ML estimates for materials that may not exist (not calculations):

Task: estimate the ML-DFT (r2SCAN) result for Nb4ZrNi (R3m).
Answer: predicted E_g (with SOC) 0.00 eV

Q: What does ML-r2SCAN+rVV10 give for GdGe15Te31I (P1) (at 300 K)?
A: The median free path ℓ of the phonons that carry heat is 17.3 nm.

Task: estimate the ML-r2SCAN+rVV10 result for Fe3Te2 (Ibam).
Answer: product of resistivity and electron mean free path along the most favourable axis 24.4 ×10⁻¹⁶ Ω m²

Q: What does ML-DFT (r2SCAN) give for SeOF2 (selenium oxydifluoride) (P2_1)?
A: The max. longitudinal piezo coefficient e is 0.32 C/m².

Q: What does ML-DFT (r2SCAN) give for CoCuCa3O6 (C2/c) (at 300 K)?
A: The phonon frequency below which 50% of the heat is carried is 78.6 1/cm.

Task: estimate the ML-r2SCAN+rVV10 result for ordered Hf0.5Zr0.5 (P4/mmm).
Answer: V/N 22.4 Å³/atom

Q: What does ML-r2SCAN+rVV10 give for HgMgSe2O6 (Cmmm) (at 300 K)?
A: The phonon frequency below which 50% of the heat is carried is 44.0 1/cm.

Q: What does ML-r2SCAN+rVV10 give for Re(0001) on rock salt-type TiC(001) (remark: this method failed a lab check)?
A: The min(W_sep, 2γ_metal) is 3.83 J m-2.

Q: What does ML-r2SCAN+rVV10 give for VBi2Te2Pb2O5 (P-3m1)?
A: The Debye temperature from the mean phonon frequency is 416 K.

Task: estimate the ML-r2SCAN+rVV10 result for GeCu2SnTe4 (I222).
Answer: ΔH_f (incl. SOC) -0.04 eV per atom

Q: What does ML-DFT (r2SCAN) give for Sc9Mg6Si25 (P2_13)?
A: The Debye temperature from the mean phonon frequency is 478 K.

Task: estimate the ML-DFT (r2SCAN) result for SnGa2MgN4 (I-42m).
Answer: widest gap in the phonon density of states 82 1/cm